compound & space group & theory & bare Drude plasma energy [eV] \\
\hline
GeSc$_{6}$Te$_{5}$ & C2/m, #12 & ML-r2SCAN & 3.11 \\
Mg$_{6}$RuZn$_{5}$ & Cmmm, #65 & ML-r2SCAN & 5.17 \\
Mg2Sc12Cr7 & P-6 & ML-r2SCAN & 1.39 \\
CaRh5Te2 & Immm & ML-r2SCAN & 3.46 \\
ordered MnCoNiIn$_{0.5}$Ga$_{0.5}$ & P$\bar{4}$m2, #115 & ML-r2SCAN & 5.56 \\
PtRu$_{5}$Y$_{6}$ & Immm, #71 & ML-r2SCAN & 5.68 \\
CaIn$_{2}$Y & P4/mmm, #123 & ML-r2SCAN & 4.66 \\
Al$_{3}$BaSi$_{2}$ & R32, #155 & ML-r2SCAN & 3.41 \\